Formula & Space group & Case & Theory & Remark & Result \\
\hline
C$_4$H$_{12}$Cu$_3$N$_{20}$ & No. 2 & - & ML-HSE & - & predicted band gap 2.55 eV \\
WAsPSe$_2$ & No. 156 & - & ML-HSE & - & predicted band gap 1.17 eV \\
Cd$_2$SnGeAs$_4$ & No. 82 & substitutional Ag impurity at the Cd site, in the growth environment that most promotes this defect & ML-r²SCAN with HSE06 band edges & further charges may be stable & formation energy with Fermi level in mid gap 0.68 eV \\
C$_3$HFS$_3$ & No. 14 & - & ML-r²SCAN+rVV10 & - & mean electron mass 3.1 electron masses \\
La$_3$Al$_5$Ga$_{15}$Cu$_2$Sb & No. 139 & (105) slab & ML-r²SCAN & - & surface energy 0.76 J/m² \\
GaAs covered by amorphous Al$_{0.7}$Y$_{0.3}$O$_{1.5}$ & - & - & ML-r²SCAN with hybrid band edges & a learned potential made the glass; this method failed a lab check & electron barrier 2.14 eV \\
La17Sc15O48 & P-1 & - & ML-r²SCAN & - & bulk modulus 158 GPa \\
WN–Ga$_2$AsSb (001) interface & - & - & ML-r²SCAN & - & interface energy -1.02 J/m² \\